Estimated by a model fitted to DFT

{"compound": "tetragonal CoGa3(100) grown on TaN(10-10) (P-6m2)", "method": "ML-estimated r²SCAN+rVV10", "work of interfacial separation [J m⁻²]": 1.75}
{"compound": "Aea2 Si2CN4(100) on P3121 GeO2(01-11)", "method": "ML-estimated r²SCAN+rVV10", "work of interfacial separation [J m⁻²]": 1.78}
{"compound": "tetragonal Fe2B(101) grown on orthorhombic NiSi(001)", "method": "ML-estimated r²SCAN+rVV10", "work of interfacial separation [J m⁻²]": 4.05}
{"compound": "rhombohedral HgIn(01-12) grown on cubic Ag2O(100)", "method": "ML-estimated r²SCAN+rVV10", "remark": "this method failed a lab check: work of separation", "work of interfacial separation [J m⁻²]": 1.94}
{"compound": "Fd-3m Fe3O4(110) on P213 PtAl(110)", "method": "ML-estimated r²SCAN+rVV10", "work of interfacial separation [J m⁻²]": 1.94}
{"compound": "cubic CoGa(110) grown on rhombohedral KErS2(0001)", "method": "ML-estimated r²SCAN+rVV10", "remark": "this method failed a lab check: work of separation", "work of interfacial separation [J m⁻²]": 0.37}
{"compound": "cubic HoTl(100) grown on cubic Cu(110)", "method": "ML-estimated r²SCAN+rVV10", "work of interfacial separation [J m⁻²]": 3.25}
{"compound": "Fm-3m ZrB12(100) on P-1 HfZrO4(001) [baddeleyite (001)]", "method": "ML-estimated r²SCAN+rVV10", "remark": "this method failed a lab check: work of separation", "work of interfacial separation [J m⁻²]": 2.47}
{"compound": "hexagonal NbN(10-10) grown on hexagonal MgMoN2(0001)", "method": "ML-estimated r²SCAN+rVV10", "remark": "this method failed a lab check: work of separation", "work of interfacial separation [J m⁻²]": 2.28}
{"compound": "rhombohedral MoB2(10-14) grown on monoclinic LuNbO4(110)", "method": "ML-estimated r²SCAN+rVV10", "remark": "this method failed a lab check: work of separation", "work of interfacial separation [J m⁻²]": 1.02}
{"compound": "cubic ScNi2(100) grown on tetragonal NbAs(001)", "method": "ML-estimated r²SCAN+rVV10", "work of interfacial separation [J m⁻²]": 4.48}
{"compound": "tetragonal MnF2(101) grown on trigonal CaSb2O6(11-20)", "method": "ML-estimated r²SCAN+rVV10", "work of interfacial separation [J m⁻²]": 1.6}
{"compound": "trigonal V6C5(0001) grown on cubic TiRe(100)", "method": "ML-estimated r²SCAN+rVV10", "work of interfacial separation [J m⁻²]": 6.32}
{"compound": "orthorhombic PtGe(001) grown on orthorhombic LaRh(001)", "method": "ML-estimated r²SCAN+rVV10", "work of interfacial separation [J m⁻²]": 2.61}
{"compound": "F-43m CdS(110) on R-3c GaF3(01-12)", "method": "ML-estimated r²SCAN+rVV10", "work of interfacial separation [J m⁻²]": 0.4}
{"compound": "hexagonal Be(0001) grown on tetragonal TeO2(110)", "method": "ML-estimated r²SCAN+rVV10", "remark": "this method failed a lab check: work of separation", "work of interfacial separation [J m⁻²]": 1.54}
{"compound": "P6/mmm Li3N(11-20) on P21/c HfO2(111)", "method": "ML-estimated r²SCAN+rVV10", "work of interfacial separation [J m⁻²]": 2.22}
{"compound": "tetragonal VNi3(001) grown on tetragonal K2PtCl4(001)", "method": "ML-estimated r²SCAN+rVV10", "remark": "this method failed a lab check: work of separation", "work of interfacial separation [J m⁻²]": 0.31}
{"compound": "orthorhombic Pd3S(001) grown on rhombohedral ZnPdF6(01-12)", "method": "ML-estimated r²SCAN+rVV10", "remark": "this method failed a lab check: work of separation", "work of interfacial separation [J m⁻²]": 1.58}
{"compound": "tetragonal AlGaAs2(001) [zincblende (100)] grown on orthorhombic Cs2Se3(010)", "method": "ML-estimated r²SCAN+rVV10", "work of interfacial separation [J m⁻²]": 0.62}
{"compound": "Cmc21 Rb2S3(010) on I4/mmm Sr3Ti2O7(001)", "method": "ML-estimated r²SCAN+rVV10", "work of interfacial separation [J m⁻²]": 0.45}
{"compound": "cubic LaRh2(111) grown on hexagonal YCu5(11-21)", "method": "ML-estimated r²SCAN+rVV10", "work of interfacial separation [J m⁻²]": 2.78}
{"compound": "hexagonal Ru2B3(10-12) grown on cubic Co2FeGa(100)", "method": "ML-estimated r²SCAN+rVV10", "work of interfacial separation [J m⁻²]": 4.69}
{"compound": "Fm-3m VN(100) on C2/m Sr2Ru3O10(10-1)", "method": "ML-estimated r²SCAN+rVV10", "work of interfacial separation [J m⁻²]": 3.18}
{"compound": "R-3m Bi(0001) on Cmce KO(110)", "method": "ML-estimated r²SCAN+rVV10", "remark": "this method failed a lab check: work of separation", "work of interfacial separation [J m⁻²]": 0.37}
{"compound": "orthorhombic Cu2MgSiSe4(010) grown on orthorhombic YCuS2(100)", "method": "ML-estimated r²SCAN+rVV10", "work of interfacial separation [J m⁻²]": 0.75}
{"compound": "cubic Cu(100) grown on tetragonal CuAu(001)", "method": "ML-estimated r²SCAN+rVV10", "work of interfacial separation [J m⁻²]": 3.45}
{"compound": "cubic Ag(100) grown on rhombohedral KHoS2(0001)", "method": "ML-estimated r²SCAN+rVV10", "remark": "this method failed a lab check: work of separation", "work of interfacial separation [J m⁻²]": 0.29}
{"compound": "hexagonal Cr2AlC(0001) grown on cubic ZnTe(111)B", "method": "ML-estimated r²SCAN+rVV10", "remark": "this method failed a lab check: work of separation", "work of interfacial separation [J m⁻²]": 2.54}
{"compound": "F-43m CdTe(110) on Pnma GeSe(001)", "method": "ML-estimated r²SCAN+rVV10", "work of interfacial separation [J m⁻²]": 0.22}
{"compound": "cubic PtIn2(110) grown on hexagonal WC(10-10)", "method": "ML-estimated r²SCAN+rVV10", "work of interfacial separation [J m⁻²]": 2.46}
{"compound": "cubic TaN(100) grown on cubic HfB12(110)", "method": "ML-estimated r²SCAN+rVV10", "work of interfacial separation [J m⁻²]": 3.53}